Surrogate-model predictions

{"compound": "film of V3Ge(111) [Pm-3n] on Mo3Ge(111) [Pm-3n]", "method": "surrogate r²SCAN+rVV10", "work of separation [J m-2]": 5.16}
{"compound": "Fm-3m ScAs(100) on P63/mmc TlInS2(0001)", "method": "surrogate r²SCAN+rVV10", "remark": "this method failed a lab check: work of separation", "work of separation [J m-2]": 0.36}
{"compound": "film of Mo3B2(201) [P4/mbm] on Ba3P4(100) [Fdd2]", "method": "surrogate r²SCAN+rVV10", "remark": "this method failed a lab check: work of separation", "work of separation [J m-2]": 2.51}
{"compound": "film of Zn2PN3(100) [Cmc21] on cadmium diphosphide (010) [Pna21]", "method": "surrogate r²SCAN+rVV10", "work of separation [J m-2]": 0.79}
{"compound": "P6/mmm NbB2(10-11) on I4/mmm Pa(110)", "method": "surrogate r²SCAN+rVV10", "work of separation [J m-2]": 3.59}
{"compound": "scandium(0001)/baryte-type barium sulfate (100)", "method": "surrogate r²SCAN+rVV10", "remark": "this method failed a lab check: a work of adhesion's change between two substrates", "work of separation [J m-2]": 1.11}
{"compound": "film of Sb2Te(0001) [P-3m1] on Ca4P2O(001) [I4/mmm]", "method": "surrogate r²SCAN+rVV10", "remark": "this method failed a lab check: work of separation", "work of separation [J m-2]": 0.42}
{"compound": "film of thorium(111) [Fm-3m] on scandium dodecaboride (111) [Fm-3m]", "method": "surrogate r²SCAN+rVV10", "work of separation [J m-2]": 4.59}